Machine-learning estimates, not calculations

{"formula": "monoclinic ZrO2", "case": "Si substituting for Zr next to a W_Zr substitution", "xc": "ML-HSE06", "binding energy with pair and constituents neutral [eV]": 0.13}